Predictions of a model fitted to DFT for possibly hypothetical materials (not calculations):

Compound & Symmetry & Case & Functional & Remark & Result \\
\hline
CuGa4Hf2Nd5 & P2/c & - & ML-DFT (PBEsol) & 4f levels left out & predicted band gap 0.00 eV \\
MgO3Si(100) surface & P2/c & from the bulk band edges & ML-HSE06 hybrid DFT & - & VBM depth below vacuum 7.56 eV \\
S20Sn7Ti3 & Cmmm & - & ML-r2SCAN meta-GGA & - & electron band mass 0.86 m0 \\
AlF12Pa2Pb & P4/mmm & - & ML-r2SCAN meta-GGA & - & modulus of rigidity 28.5 GPa \\
Ba3Sr4O7 & Immm & - & ML-r2SCAN+rVV10 & - & predicted band gap 2.84 eV \\
AsC2Sc2 & Pmmm & - & ML-r2SCAN meta-GGA & - & bulk resistivity at room temperature 26.2 micro-ohm cm \\
a-Ag27Al11Te62 & - & - & ML-r2SCAN+rVV10 & a learned potential made the glass & formation energy per atom (E_form) -0.08 eV/atom \\
CoSiY2 & P21/m & - & ML-r2SCAN meta-GGA & - & formation enthalpy -0.50 eV/atom \\
Ag8Hg2O9Zn & Pm & - & ML-HSE06 hybrid DFT & - & predicted band gap 0.21 eV \\
Ta5Ge3(101) [I4/mcm]/Co(0001) [P63/mmc] interface & - & - & ML-r2SCAN+rVV10 & this method failed a lab check & work of interfacial separation 4.09 J/m2 \\
bcc W & - & S in dilute solid solution & ML-r2SCAN meta-GGA & - & impurity solution energy relative to its pure element 2.77 eV \\
La4Sc6Se20Zn5 & Fd-3m & - & ML-HSE06 hybrid DFT & - & high-frequency dielectric constant 7.18 \\